Approximate values: calculated results with some random noise added.

In the case of Sn on Hf's site next to interstitial O in monoclinic HfO2 (P21/c), the pair binding energy (positive = bound) for neutral pair from neutral constituents from approximate HSE06 is about 0.25 eV.
We consider Fe on Ga's site next to a vacancy of Ga in wurtzite GaN (P63mc), for which the approximate HSE06 pair binding energy (positive = bound) for neutral pair from neutral constituents is about 0.5 eV.
Question: For the Cu–Zr complex (Cu_i–Zr_Si) in alpha-quartz SiO2 (P3_221), what is the pair binding energy (positive = bound) for neutral pair from neutral constituents in approximate HSE06? Answer: 0.95 eV.
Method: approximate HSE06; property: pair binding energy (positive = bound) for neutral pair from neutral constituents; structure: the P–C complex (P_Si–C_Si) in 4H-SiC (P6_3mc); value: about 0.16 eV.
